About these data: all values are estimated by a machine-learned model of the named method and are neither calculated nor measured. Some random noise has been added.

Using estimated HSE06 hybrid DFT, we find that the association energy (neutral defects, energy cost of separating the pair) for Bi on Ce's site next to interstitial F in ceria (CeO2) (Fm-3m) is 2.7 eV.
In the estimated HSE06 hybrid DFT description of a nitrogen monovacancy adjacent to a scandium-for-silicon substitution (V_{N}–Sc_{Si}) in sinoite (disilicon dinitride oxide), the binding energy (positive if they attract) (between neutral defects) is about 3.1 eV.
With exchange and correlation described by estimated HSE06 hybrid DFT, the association energy (neutral pair from neutral constituents, positive means attraction) for the phosphorus-ruthenium pair (P_O–Ru_i) in monoclinic ZrO2 is about 3.8 eV.
We consider an empty Te lattice site and Ta on the Te sublattice side by side in single-layer MoTe$_{2}$, for which the estimated HSE06 hybrid DFT binding energy (drop in energy from two distant neutral defects to one neutral pair) is 0.2 eV.
Property: pairing energy (neutral pair from neutral constituents, energy released on pairing); system: Cl on O's site next to Na on Ti's site in anatase TiO2 (I41/amd); estimated HSE06 hybrid DFT value: about 4.16 eV.
Going by estimated HSE06 hybrid DFT, the complex binding energy (> 0 is attractive) for neutral defects for copper incorporated on the silicon sublattice paired with a carbon monovacancy (Cu_Si–V_C) in 4H-SiC (P6_3mc) should be 4.80 eV.
With the estimated HSE06 hybrid DFT functional, the binding energy (positive if they attract) (between neutral defects) for the S–Cl complex (S_i–Cl_As) in gallium arsenide works out to 2.1 eV.
In the estimated HSE06 hybrid DFT description of Pd on Zr's site next to interstitial H in monoclinic ZrO2 (P21/c), the binding energy Eb (energy cost of separating the pair) for neutral pair from neutral constituents is 4.7 eV.
For the binding energy (positive means attraction) for neutral pair from neutral constituents for B on Ga's site next to Zn on Ga's site in zinc-blende GaP (F-43m), the estimated HSE06 hybrid DFT value is about 0.4 eV.
